Estimates, from a fitted model

Columns: ML-estimated enthalpy of formation ΔH_f [eV/atom]; ML-estimated Young's modulus [GPa]; ML-estimated atomic volume [Å³]; ML-estimated melting point [K]
La3P11: -0.84 82 21.6 1431
BaMg(SiO3)2: -3.32 116 13.14 1675
Si0.97Sn0.03: -0.03 141 20.5 1477
P3Pd: -0.33 150 16.98 1153
ScMo2: -0.06 153 17.98 2212
Sc2Tb: -0.11 69 27.2 1590
HoCl3O9: -0.72 36.5 14.55 567
Ir4AlLa: -0.63 206 17.14 2143
YbO4: -1.89 81 12.71 1071
Na3Si3SnSe9F: -0.95 27.9 26.1 839
Mo2HgCo6Er3: -0.20 136 15.91 1439
Al4Nd2O9 (P-1, triclinic): -3.59 234 11.21 2015
K6InSe4Cl: -1.42 25.2 32.4 1080
Pt2Hf: -1.07 195 16.83 2415
AlScF6 (R-3, rhombohedral): -4.08 92 13.11 1250
HgAs2: 0.02 43.5 24.6 742